A fitted model's guesses for known or invented materials (not first-principles results):

Within ML-r2SCAN+rVV10, VTiLa₂S₆ (P1̄) (at 300 K) is found to have a kL (no isotope scattering) of 2.2 W m⁻¹ K⁻¹.
Within ML-DFT (r2SCAN), Sc2SeSCl2 (P21/m) (at 300 K) is found to have a kL (no isotope scattering) of 4 W m⁻¹ K⁻¹.
Fe₂₂Zn₇O₄₀ (Cm) (at 300 K) was studied in ML-r2SCAN+U, where its kL (no isotope scattering) equals 11 W m⁻¹ K⁻¹.
Within ML-r2SCAN+U, Ti₂MgO₅ (Cmcm) (at 300 K) is found to have a kL (no isotope scattering) of 9 W m⁻¹ K⁻¹.
Within ML-DFT (r2SCAN), TlSbLa₂O₆ (I4̄2m) is found to have an isotropic average of the lattice thermal conductivity tensor at room temperature without isotopic disorder (phonon Boltzmann equation, r2SCAN meta-GGA) of 1.8 W m⁻¹ K⁻¹.
Within ML-DFT (r2SCAN), PdSrAs₂O₇ (P1̄) (at 300 K) is found to have a kL (no isotope scattering) of 2.2 W m⁻¹ K⁻¹.
Within ML-DFT (r2SCAN), CaHf2Mg7N8 (Pnn2) is found to have an isotropic average of the lattice thermal conductivity tensor at room temperature without isotopic disorder (phonon Boltzmann equation, r2SCAN meta-GGA) of 9 W m⁻¹ K⁻¹.
LaAsS4 (I222) (at 300 K) was studied in ML-r2SCAN+rVV10, where its kL (no isotope scattering) equals 1.7 W m⁻¹ K⁻¹.
Within ML-DFT (r2SCAN), ZnSiBiP (Cc) is found to have an isotropic average of the lattice thermal conductivity tensor at room temperature without isotopic disorder (phonon Boltzmann equation, r2SCAN meta-GGA) of 11 W m⁻¹ K⁻¹.
Within ML-DFT (r2SCAN), Li2Sc4O7 (I41cd) (at 300 K) is found to have a kL (no isotope scattering) of 6 W m⁻¹ K⁻¹.
Within ML-r2SCAN+U, CrVTaScSbO₁₁ (P4₂nm) (at 300 K) is found to have a kL (no isotope scattering) of 7 W m⁻¹ K⁻¹.
Sr₂MnF₈ (R3̄m) (at 300 K) was studied in ML-r2SCAN+U, where its kL (no isotope scattering) equals 1.6 W m⁻¹ K⁻¹.